Estimates, from a fitted model

Columns: ML-estimated static dielectric constant; ML-estimated optical dielectric constant; ML-estimated formation energy [eV/at.]; ML-estimated bandgap [electron volts]
NbZrGaO6 = 27, 4.86, -2.99, 4.1
Sr₂CuTe₀.₁₄W₀.₈₆O₆ = 20, 4.63, -2.48, 2.4
Gd₂PdCoO₆ = 17, 6.6, -2.44, 1.3
BaNdCoO₄ = 20, 4.85, -2.73, 1.7
EuZrTaO₆ = 27, 4.45, -3.53, 3.7
Zn₂AsHO₄ = 7.8, 3.17, -1.52, 4.0
Si0.8Se0.2O2 = 5.4, 2.57, -2.54, 5.9
SrLaGaS₄ = 14, 5.5, -1.93, 3.2
SmZrTaO₆ = 30, 4.53, -3.59, 4.3
PbSn₀.₄₃Ti₀.₅₇O₃ = 749, 6.1, -2.12, 3.3
MgZn₂P₆O₁₄ = 6.4, 2.77, -2.27, 5.7
Ni₃PtF₁₀ = 4.8, 2.66, -1.94, 3.4
Ge(In₃O₅)₄ = 15, 4.03, -1.90, 3.8
Ba₂TaLaGeO₈ = 22, 3.86, -3.15, 4.4
KCd₃Br₇ = 9, 3.48, -1.24, 3.9
ZnIrS₃ = 13, 9.7, -0.62, 1.4
AlO(NO₃) = 4.1, 2.25, -1.44, 4.9
Ba₂In₀.₇₉Fe₀.₂₁NbMo₀.₀₂O₆.₀₆ = 34, 4.74, -2.89, 2.3
LaGdO₃ = 28, 4.35, -3.78, 5.6
Fe₃Ni₃B₂O₉ = 11, 4.26, -1.77, 2.3
Dy₀.₁Eu₀.₉O = 27, 7.4, -3.21, 1.0
MgLi4Br2O2 = 9, 2.94, -2.18, 6.3
NbBa2YbCe0.0072Pt0.0108O6.036 = 34, 4.31, -3.45, 3.8
Fe₂Si₀.₉₄Ge₀.₀₆O₄ = 9, 3.44, -2.17, 3.3
Zr₃Ga₂Cl₁₈ = 5.6, 3.17, -1.82, 4.2
TeH₆C₂O₂ = 4.7, 3.15, -0.44, 3.2
DyAsSe₄ = 13, 7.8, -0.90, 1.4
Al0.6Ho0.4SbO4 = 13, 3.69, -2.50, 4.2
Ba₂Mg₃Ta₄O₁₅ = 24, 4.01, -3.20, 4.3
HoTiNbO₆ = 26, 4.87, -3.37, 3.7
rhombohedral CrAg₀.₈Tl₀.₂S₂ (No. 160) = 20, 9.9, -0.66, 1.0
O₁₃Sc₆Se₂ = 11, 3.72, -3.03, 4.9